Mg₂NiIn₃ (Pmma) by ML-r2SCAN meta-GGA → estimated bandgap energy 0.0 eV
CoNi5Sn4Ge2Pt (P3m1) by ML-r2SCAN meta-GGA → estimated bandgap energy 0.0 eV
BaYO(BO₃) (Amm2) by ML-r2SCAN meta-GGA → estimated bandgap energy 4.3 eV
Ba₁₃H₉N₅O₂ (P1̄) by ML-r²SCAN+rVV10 → estimated bandgap energy 1.2 eV
Ag2MgSnTe2Se2 (Fmm2) by ML-r²SCAN+rVV10 → estimated bandgap energy 0.2 eV
ZrCs₂CoF₈ (P2/m) by ML-r²SCAN+U → estimated bandgap energy 4.1 eV
Ca2LaMnV7O17 (R-3m) by ML-r²SCAN+U → estimated bandgap energy 0.3 eV
LuFe4As2 (P42/mnm) by ML-r2SCAN meta-GGA → estimated bandgap energy 0.0 eV